Estimates from a network trained on simulations for materials that may not exist.

Within ML-r²SCAN+rVV10, the (221) surface of In3CoO (space group Pm-3m) is found to have a specific surface energy of 0.87 J/m^2.

Within ML-HSE06+SOC, In0.875Ga0.125As/AlAs0.3125Sb0.6875 on In0.875Al0.125As(001) (remark: this method failed a lab check) is found to have a valence band discontinuity ΔEv (positive if higher in In0.875Ga0.125As) of -0.06 eV.

Within ML-r²SCAN+rVV10 with HSE06 band edges, the Cu2GeTe3 (010) [Imm2]/BeSnN2 (100) [Pna21] interface (remark: this method failed a lab check) is found to have an n-type SBH of 1.13 eV.

Within ML-DFT-r2SCAN, tetragonal La2HfTa2Zn2N4O6 (space group P4bm) is found to have a K0 of 167 GPa.

Within ML-DFT-r2SCAN, a (110) slab of tetragonal AgInSe2 (silver indium selenide) (space group I-42d) (from the bulk band edges) is found to have a VBM depth below vacuum of 5.61 eV.

the Nb (110)–N-ended δ-MoN-type MoN (11−20) interface was studied in ML-r²SCAN+rVV10 (remark: this method failed a lab check), where its ideal work of separation equals 4.17 J/m^2.

a-Co-Fe-P-B (25 at.% Fe, 16 at.% P and 14 at.% B, balance Co) was studied in ML-DFT-r2SCAN (remark: a learned potential made the glass), where its ρ equals 7.50 g cm⁻³.

Within ML-GW (G0W0 from r²SCAN), rhombohedral Sr2InSbN4 (space group R-3m) is found to have a predicted electronic band gap of 1.78 eV.

Ca2ZnMoO6 (space group I4/m) (at 300 K) was studied in ML-DFT-r2SCAN, where its lattice thermal conductivity without isotope scattering equals 2.45 W/(m K).

trigonal Ba3Fe3NbZr2O14 (space group P321) was studied in ML-DFT-HSE06, where its ε∞ equals 3.96.

Within an ML model of the study of adsorption in HSE06+D4 (starting from r²SCAN's structures), the monoclinic MgAl4SiP6(111) surface (space group P21) is found to have a HSE06+D4 adsorption energy of hydrogen of -0.07 eV.

Ba5Bi2Te2S6 (space group P-3m1) was studied in ML-r²SCAN+rVV10, where its directionally averaged lattice thermal conductivity κl at 300 K for a monoisotopic composition (Peierls–Boltzmann equation, r2SCAN) equals 1.84 W/(m K).

A N dopant on a Te site (N_Te) in rhombohedral HgGa4Sb4Te (space group R3m) (at the defect's most favorable μ limit) was studied in ML-r²SCAN+rVV10 with HSE06 band edges (remark: further charges may be stable), where its defect formation enthalpy with the Fermi energy at midgap equals 2.61 eV.

Within ML-DFT-r2SCAN, hexagonal Al16Ru7Rh (space group P6222) is found to have a heat of formation of -0.65 eV per atom.

Within ML-DFT-PBEsol, tetragonal Ba6Sr2ZnFe2N7 (space group P4/nmm) is found to have a heat of formation of -0.60 eV per atom.

Within ML-DFT-r2SCAN, the interface between YZn and Ge (110) is found to have an interfacial energy γ of -1.15 J/m^2.

the Pt (001)–SiO2 (100) (rutile type) interface was studied in ML-r²SCAN+rVV10 with HSE06 band edges, where its n-type SBH equals 3.17 eV.

tetragonal CuCd2MnS4 (space group I-42m) was studied in ML-DFT-r2SCAN, where its intraband plasma frequency equals 2.26 eV.

cubic NaTbSe2 (space group Ia-3d) was studied in ML-DFT-HSE06 (remark: 4f levels left out), where its predicted electronic band gap equals 2.49 eV.

AgNbO3/K0.5Ag0.5Ta0.25Nb0.75O3 on Ba0.5Pb0.5TiO3(001) was studied in an ML model of a dielectric-dependent hybrid+SOC (remark: this method failed a lab check), where its valence band discontinuity ΔEv (positive if higher in AgNbO3) equals 0.43 eV.

Within ML-DFT-HSE06, monoclinic Rb2MgSeO (space group P21/m) is found to have a predicted electronic band gap of 3.23 eV.

non-crystalline indium aluminum zinc oxide (In0.55Al0.35Zn0.1O1.45) was studied in ML-r²SCAN+rVV10 (remark: a learned potential made the glass), where its formation energy E_f equals -2.26 eV per atom.

Within ML-DFT-r2SCAN, orthorhombic V2MoIn3 (space group Cmmm) is found to have a G of 59 GPa.

SrSnO3/K0.5Na0.5TaO3 on BaTiO3(001) was studied in an ML model of a dielectric-dependent hybrid+SOC (remark: this method failed a lab check), where its conduction band discontinuity ΔEc (positive if higher in K0.5Na0.5TaO3) equals -0.16 eV.

Within ML-r²SCAN+rVV10, the (001) surface of MnAlCl6 (space group C2) is found to have a specific surface energy of 0.13 J/m^2.

Within ML-r²SCAN+U, CaTi6GeO16 (space group Pmmn) is found to have a predicted electronic band gap of 0.94 eV.

non-crystalline La21.1Hf17.3O52.4N9.2 was studied in ML-r²SCAN with HSE06's shift (remark: a learned potential made the glass; this method failed a lab check), where its predicted band gap energy by the Tauc method equals 3.86 eV.

Within ML-r²SCAN+rVV10, the monoclinic Sc2GaN3(11-1) surface (space group C2/c) is found to have a specific surface energy of 1.56 J/m^2.

A N dopant on a Se site (N_Se) in orthorhombic Ta2Pd3Se8 (space group Pbam) (at the defect's most favorable μ limit) was studied in ML-r²SCAN with HSE06 band edges (remark: further charges may be stable), where its defect formation enthalpy with the Fermi energy at midgap equals 2.52 eV.

Within ML-DFT-HSE06, a N dopant on a Te site (N_Te) in orthorhombic SnTe (tin telluride) (space group Pnma) (remark: further charges may be stable) is found to have an acceptor ionization energy (0/1−) of 0.00 eV.

Ca0.5Pb0.5HfO3/BiGa0.5Lu0.5O3 on LaSc0.75In0.25O3(001) was studied in an ML model of a dielectric-dependent hybrid+SOC (remark: this method failed a lab check), where its valence band discontinuity ΔEv (positive if higher in Ca0.5Pb0.5HfO3) equals 0.14 eV.

Within ML-DFT-r2SCAN, LiLaSb2 (space group P4/nmm) is found to have an intraband plasma frequency of 3.90 eV.